PbZn2GeN4 (Pmn21, orthorhombic), (210) facet; ML-DFT-r2SCAN; IP 5.51 eV
Sr6As2SO3 (Cccm, orthorhombic), (100) facet; ML-DFT-PBEsol; IP 2.34 eV
Na2MgBr4 (Cmmm, orthorhombic), (201) facet; ML-DFT-r2SCAN; IP 6.96 eV
Ta2Pt2InGa (P-4m2, tetragonal), (001) facet; ML-DFT-r2SCAN; IP 4.27 eV